Surrogate-model predictions

When C on O's site next to a vacancy of Ti in tetragonal SrTiO3 is calculated with estimated HSE06 (remark: shallow levels aren't counted), the transition level below conduction band (+2/0) is 1.11 eV.

We ran estimated HSE06 on the C-on-Hf substitution as a nearest neighbour of Cu substituting for Hf in HfZrO4 (Pc) (an ordered alloy) (remark: shallow levels aren't counted) and found that its transition level below conduction band (-1/-2) is 3.64 eV.

We ran surrogate HSE06 on N on S's site next to a vacancy of S in molybdenite (MoS2) (P63/mmc) (remark: shallow levels aren't counted) and found that its charge transition level (-1/-2) below the conduction band minimum is 0.41 eV.

We ran estimated HSE06 on Hf at a Ga site next to a S_P substitution in cubic GaP (remark: shallow levels aren't counted) and found that its energy of the +2/0 transition below the conduction band bottom is 0.28 eV.

When Be at the Al position complexed with vanadium at an interstitial site in AlAs is calculated with ML-estimated hybrid DFT (HSE06) (remark: shallow levels aren't counted), the donor ionization energy (+/0) is 0.98 eV.

When Bi at a C site next to an extra, interstitial N atom in 4H-SiC is calculated with ML-estimated HSE06 (remark: shallow levels aren't counted), the transition level below conduction band (+1/0) is 1.88 eV.

We ran surrogate HSE06 on Fe on Al's site next to interstitial Al in wurtzite AlN (P63mc) (remark: shallow levels aren't counted) and found that its charge transition level (-1/-2) below the conduction band minimum is 0.09 eV.

We ran ML-HSE06 on N on O's site next to Sr on Si's site in α-quartz SiO2 (remark: shallow levels aren't counted) and found that its charge transition level (+2/+1) below the conduction band minimum is 6.41 eV.